Machine-learning estimates, not calculations

We ran surrogate HSE06 on Se on O's site next to Sr on Si's site in HfSiO4 (I41/amd) (remark: shallow levels aren't counted) and found that its (2-/-) thermodynamic transition level above the valence band edge is 3.23 eV.